# A fitted model's guesses for real and hypothetical materials

Task: estimate the ML-DFT-r2SCAN result for a neutral vacant Mn site (VMn) in MnCo2Au4 (R-3m, No. 166) (Mn-rich regime).
Answer: formation energy 1.23 eV

Q: What does ML-DFT-r2SCAN give for a neutral Si vacancy in SiZrCo6 (R3m) (Si-rich)?
A: The formation energy is 2.27 eV.

Task: estimate the ML-DFT-r2SCAN result for a neutral vacant Ca site (VCa) in CaAu2Si (Cmcm, No. 63) (Ca-rich regime).
Answer: formation energy 3.01 eV

Task: estimate the ML-DFT-r2SCAN result for a neutral Se vacancy in Mg2Al2Se5 (P-3m1) (Se-rich).
Answer: formation energy 2.62 eV

Task: estimate the ML-r2SCAN+rVV10 result for a neutral vacant Ag site (VAg) in Ag2CdSnTeSe3 (Cm, No. 8) (Ag-rich regime).
Answer: formation energy 0.35 eV

Task: estimate the ML-DFT-r2SCAN result for a neutral La vacancy in La4Mg5 (I4/mmm) (La-rich).
Answer: formation energy 1.41 eV

Q: What does ML-DFT-r2SCAN give for a neutral vacant La site (VLa) in LaMg11Ni (C2/m, No. 12) (La-rich regime)?
A: The formation energy is 3.04 eV.

Q: What does ML-DFT-r2SCAN give for a neutral vacant Ga site (VGa) in La8Ga8Ni3Sn (P4/mbm, No. 127) (Ga-rich regime)?
A: The formation energy is 1.53 eV.

Q: What does ML-r2SCAN+rVV10 give for a neutral vacant Te site (VTe) in Ga4SnTe7 (Pc, No. 7) (Te-rich regime)?
A: The formation energy is 1.53 eV.

Q: What does ML-DFT-r2SCAN give for a neutral vacant W site (VW) in barium magnesium tungstate (Fm-3m, No. 225) (W-rich regime)?
A: The formation energy is 15.56 eV.

Q: What does ML-DFT-r2SCAN give for a neutral vacant Ir site (VIr) in Mg3Si2Ir5Pt3Rh2 (P4/mbm, No. 127) (Ir-rich regime)?
A: The formation energy is 0.83 eV.

Task: estimate the ML-r2SCAN+rVV10 result for a neutral vacant O site (VO) in CuMg4O5 (P-1, No. 2) (O-rich regime).
Answer: formation energy 4.33 eV

Q: What does ML-DFT-r2SCAN give for a neutral Ir vacancy in Mg4IrCu2 (R-3m) (Ir-rich)?
A: The formation energy is 1.52 eV.

Task: estimate the ML-DFT-r2SCAN result for a neutral vacant O site (VO) in AgMoO3 (R-3c, No. 167) (O-rich regime).
Answer: formation energy 4.22 eV

Q: What does ML-r2SCAN+rVV10 give for a neutral vacant Se site (VSe) in RhAsSe (P21, No. 4) (Se-rich regime)?
A: The formation energy is 3.63 eV.

Q: What does ML-DFT-r2SCAN give for a neutral vacant O site (VO) in Ba4ZnMnNb2O12 (Pm, No. 6) (O-rich regime)?
A: The formation energy is 2.86 eV.

Task: estimate the ML-r2SCAN+rVV10 result for a neutral vacant Hf site (VHf) in HfZr2Se2 (I4/mmm, No. 139) (Hf-rich regime).
Answer: formation energy 2.51 eV

Task: estimate the ML-r2SCAN+rVV10 result for a neutral vacant S site (VS) in W18TcS35 (P3m1, No. 156) (S-rich regime).
Answer: formation energy 3.09 eV

Q: What does ML-DFT-r2SCAN give for a neutral Rh vacancy in SrAlRhSn2 (P4/nmm) (Rh-rich)?
A: The formation energy is 1.70 eV.

Task: estimate the ML-DFT-r2SCAN result for a neutral vacant Tc site (VTc) in Nb3Tc2 (I4/mmm, No. 139) (Tc-rich regime).
Answer: formation energy 3.10 eV

Q: What does ML-DFT-r2SCAN give for a neutral Nb vacancy in TiNbFe2PS (R3m) (Nb-rich)?
A: The formation energy is 3.25 eV.

Q: What does ML-DFT-r2SCAN give for a neutral vacant O site (VO) in Sr2RuNbO6 (R3m, No. 160) (O-rich regime)?
A: The formation energy is 4.63 eV.

Q: What does ML-DFT-r2SCAN give for a neutral vacant N site (VN) in MnCr2N3 (P212121, No. 19) (N-rich regime)?
A: The formation energy is 1.30 eV.

Q: What does ML-DFT-r2SCAN give for a neutral vacant S site (VS) in Cu2GeTeS2 (Imm2, No. 44) (S-rich regime)?
A: The formation energy is 1.69 eV.